Predictions of a model fitted to DFT for materials that may not exist (not simulated directly).

Pb<sub>2</sub>CaSi<sub>2</sub>O<sub>7</sub> (No. 113) was studied in ML-r2SCAN, where its c-axis hole mass m<sub>h</sub>,c equals 2.28 mₑ.
Within ML-r2SCAN+rVV10, AgHfSe2F (P21/m) is found to have a c-axis hole mass m<sub>h</sub>,c of 1.35 mₑ.
Hf<sub>5</sub>Ga<sub>8</sub>Sn<sub>5</sub>O<sub>32</sub> (No. 14) was studied in ML-r2SCAN, where its c-axis hole mass m<sub>h</sub>,c equals 5.3 mₑ.
RbTl2Bi9Te6 (Pmm2) was studied in ML-r2SCAN+rVV10, where its c-axis hole mass m<sub>h</sub>,c equals 0.63 mₑ.
Within ML-r2SCAN+rVV10, ZnSiTe<sub>7</sub>P<sub>8</sub> (No. 113) is found to have a c-axis hole mass m<sub>h</sub>,c of 1.82 mₑ.
Rb<sub>2</sub>NaRuBr<sub>6</sub> (No. 148) was studied in ML-r2SCAN+rVV10, where its c-axis hole mass m<sub>h</sub>,c equals 5.0 mₑ.
Within ML-r2SCAN, K2CeAlH8 (P-3m1, no. 164) is found to have a c-axis hole mass m<sub>h</sub>,c of 19.8 mₑ.
Within ML-r2SCAN+rVV10, CsHgIrBr<sub>6</sub> (No. 149) is found to have a c-axis hole mass m<sub>h</sub>,c of 12.6 mₑ.
Within ML-r2SCAN+rVV10, Ca<sub>5</sub>Sb<sub>4</sub> (No. 64) is found to have a c-axis hole mass m<sub>h</sub>,c of 0.31 mₑ.
NaAlAsH (P63mc) was studied in ML-r2SCAN, where its c-axis hole mass m<sub>h</sub>,c equals 4.3 mₑ.
LaMnInSe<sub>3</sub> (No. 62) was studied in ML-r2SCAN+rVV10, where its c-axis hole mass m<sub>h</sub>,c equals 1.63 mₑ.
Within ML-r2SCAN+U, KCoO<sub>2</sub> (No. 122) is found to have a c-axis hole mass m<sub>h</sub>,c of 2.71 mₑ.